Machine-learning estimates for real and hypothetical materials (not first-principles results):

[ML-r2SCAN] a-AlSiMgLaOx (Al:Si:Mg:La = 42:22:20:16) (remark: a learned potential made the glass): per-atom formation energy = -3.16 eV/atom
[ML-r2SCAN] a-Si-Ta-Y-O-N (cation ratio Si:Ta:Y = 42:37:21, N/(N+O) = 0.4) (remark: a learned potential made the glass): per-atom formation energy = -2.29 eV/atom